Approximate values from a learned model for possibly hypothetical materials (not simulated directly)

We ran ML-r²SCAN on Rh and Ir on each other's sites in Rh5Ir3 (C2/c) (charge: 0) and found that its ΔE for site exchange of a nearby atom pair is -0.04 eV. We ran ML-r²SCAN on Ac$_{3}$Sc$_{3}$CoGeO$_{12}$ (P$\bar{1}$, triclinic) and found that its E$_{f}$ is -3.29 eV per atom.